Estimated by a model fitted to DFT

With estimated r2SCAN+rVV10, we obtain for BaSnO$_3$(110) (Pm$\bar{3}$m) on top of ScNiSb(110) (F$\bar{4}$3m) a work per unit area to separate the interface into two free surfaces of 2.6 J m-2.